Estimates, from a fitted model

For each compound: ML-estimated volume per atom [Å³]; ML-estimated ΔH_f [eV/atom]
CoThS is 18.59 -1.3
Pa₂TeI₁₄ is 44.2 -0.69
U7Si12Ni17 is 14.28 -0.62
TbU₄Te₅O₄ (I4/mmm) is 22.0 -2.3
U₂VSe₃ is 21.9 -1.3
U2Fe21B6 is 11.06 -0.17
Rb3Na2LiUO6 is 17.02 -2.3
Np₂C₀.₀₉N₂.₉₁ is 14.37 -1.5
Li2UMoO6 is 11.71 -2.7
ThMg3 is 25.2 -0.06
U2AlSi4 is 18.46 -0.43
PaTa is 22.1 -0.03
K₄Eu₁.₉Gd₀.₁USi₄O₁₆ is 15.08 -3.1
NaCu₄Th₄ is 23.1 -0.14
ThAs2H2CO8 is 13.23 -1.9
ThCu2As2 is 19.38 -0.74
KNp2S6 (Immm) is 23.8 -1.5
CaPuO₃ is 14.34 -3.5
U₂Li₂NiO₈ is 12.08 -2.8
ThIO is 25.2 -2.8
Na₂Tm₂B₂UO₁₀ is 12.40 -3.1
Th2NiSi10 is 17.60 -0.40
Ag₂ThAs₂S₈ is 22.7 -0.59
LiU₂InGe₂ (Pnma) is 21.6 -0.44